Estimates, from a fitted model

ML-estimated E_g [eV]
TaIr$_{0.95}$Pt$_{0.05}$Ge | 1.6
Ba$_{2.7}$Rh$_{0.3}$SnSb$_2$Se$_8$ | 0.9
Cu1 O9 Sr3 Ta2 (#164) | 2.7
K1 Os1 Se1 | 0.63
Co1 Mn1 Nd2 O6 | 1.3
Cr1 K3 Li1 Se4 | 1.4
Hg$_{0.95}$Be$_{0.05}$Cr$_2$S$_4$ | 1.4
B$_6$P$_{0.96}$As$_{0.04}$ | 3.3